## tetragonal NbP(001) on top of cubic In2O3(110)
ML-r²SCAN+rVV10 with HSE06 band edges results
remark: this method failed a lab check
n-type Schottky barrier: -0.45 eV